| Formula | Space group | Theory | Result |
|---|---|---|---|
| hexagonal NbNiGe | P-62m, hexagonal | ML-r²SCAN | volume per atom 14.1 A^3/atom |
| triclinic HgInGaTe<sub>2</sub>Se<sub>2</sub> | P1, triclinic | ML-r2SCAN+rVV10 and r2SCAN | highest polar LO phonon frequency 244 cm-1 |